Compound & Functional & Remark & Work of separation W$_{sep}$ without relaxation [J m-2] \\
\hline
film of TiTa on a-HfO$_2$ & ML-r2SCAN & a learned potential made the glass & 3.84 \\
film of crystalline Hf$_3$Al on a-Al$_2$O$_3$ & ML-r2SCAN & a learned potential made the glass & 3.64 \\